# Neural-network predictions for known or invented materials

| Compound | Space group | Functional | Effective mass of holes in the a–b plane [m₀] |
|---|---|---|---|
| Li$_3$NaCr$_2$O$_8$ | P$\bar{3}$m1, No. 164 | ML-r²SCAN | 2.93 |